## AuBiSb (#5)
ML-r2SCAN meta-GGA results
heat capacity per unit mass at constant volume and 298 K: 0.140 J/(g K)

## SrAl2Te2Se2 (#66)
ML-r²SCAN+rVV10 results
heat capacity per unit mass at constant volume and 298 K: 0.293 J/(g K)

## ZnAuF3 (#61)
ML-r2SCAN meta-GGA results
heat capacity per unit mass at constant volume and 298 K: 0.346 J/(g K)

## Sr4InCuO8 (#65)
ML-r2SCAN meta-GGA results
heat capacity per unit mass at constant volume and 298 K: 0.445 J/(g K)

## AsP4AuC4 (F-43m)
ML-r2SCAN meta-GGA results
heat capacity per unit mass at constant volume and 298 K: 0.370 J/(g K)

## CsF (Pm-3m)
ML-r2SCAN meta-GGA results
heat capacity per unit mass at constant volume and 298 K: 0.320 J/(g K)

## Ba2Ca3Pd (#65)
ML-r2SCAN meta-GGA results
heat capacity per unit mass at constant volume and 298 K: 0.299 J/(g K)

## C6H11N3O3 (#1)
ML-r2SCAN meta-GGA results
heat capacity per unit mass at constant volume and 298 K: 1.20 J/(g K)

## ZnLa2Se4 (Fd-3m)
ML-r2SCAN meta-GGA results
heat capacity per unit mass at constant volume and 298 K: 0.257 J/(g K)

## TiMnRhSi (#216)
ML-r2SCAN meta-GGA results
heat capacity per unit mass at constant volume and 298 K: 0.374 J/(g K)

## WNi3 (#59)
ML-r2SCAN meta-GGA results
heat capacity per unit mass at constant volume and 298 K: 0.255 J/(g K)

## ReFe15P64 (C2)
ML-r2SCAN meta-GGA results
heat capacity per unit mass at constant volume and 298 K: 0.526 J/(g K)

## Sr2MgRh3Zn4 (#115)
ML-r²SCAN+rVV10 results
heat capacity per unit mass at constant volume and 298 K: 0.309 J/(g K)

## SbIr3 (#221)
ML-r2SCAN meta-GGA results
heat capacity per unit mass at constant volume and 298 K: 0.136 J/(g K)

## ordered Ba0.5Sr0.5Al4O7 (#139)
ML-r2SCAN meta-GGA results
heat capacity per unit mass at constant volume and 298 K: 0.609 J/(g K)

## Mg2Ta6InGe11 (#129)
ML-r2SCAN meta-GGA results
heat capacity per unit mass at constant volume and 298 K: 0.229 J/(g K)